crystal	symmetry	case	functional	remark	result
LaSn5	P6/mmm	(20-21) surface	ML-r²SCAN+rVV10	-	workfunction 3.9 eV
In₀.₆₈₇₅Al₀.₃₁₂₅As₀.₆₈₇₅Sb₀.₃₁₂₅–CdSe heterointerface, coherently strained to (001)-oriented InAs	-	-	ML-HSE06 + SOC	this method failed a lab check	VBM of the first layer relative to the second layer 1.0 eV
Nb2Ge2I	P63/mmc	(0001) surface	ML-DFT-r2SCAN	-	E_surf 0.0 J/m²
interface between La(001) and B-terminated aluminium diboride-type AlB₂(101̄4)	-	-	ML-r²SCAN+rVV10	this method failed a lab check	work of interfacial separation per unit area 2.9 J/m²
H25Pt3C9NO5	P1	(-111) surface	ML-DFT-r2SCAN	-	E_surf 0.1 J/m²
Pr₂OSeF₂	P6₃/m	-	ML-DFT-r2SCAN	-	elastic shear modulus 46 GPa
Rb₂CaCdAs₂	P4̄m2	V_As center	ML-DFT-HSE06	further charges may be stable	ε(+/0) − Ev 1.3 eV
(010) Ti₂PdZn₈ surface	C2/m	-	ML-RPBE	-	RPBE adsorption energy of O -1.7 eV
CaAu₂Lu₂	P4/nmm	-	ML-DFT-r2SCAN	-	ħω_p 3.3 eV
In₃AlP₄	I222	interstitial Al diffusion, ion charge: 3, path: the easiest	ML-HSE06 on a learned potential's paths	-	migration energy ΔEm 1.5 eV
(111) YMo₃O₆ surface	Ia3̄	-	ML-r²SCAN+U	-	E_surf 1.4 J/m²
Fr7Ni4F15	P21/c	-	ML-DFT-HSE06	-	predicted band gap 5.8 eV